Predictions of a model fitted to DFT for materials that may not exist (not simulated directly)

[ML-r2SCAN+rVV10] amorphous Zn78Zr11Co11 oxide (remark: a learned potential made the glass): ΔE_form = -1.89 eV/atom
[ML-r2SCAN+rVV10] amorphous H49B23Ir28 at 2.353 g/cm³ (remark: a learned potential made the glass): ΔE_form = 0.04 eV/atom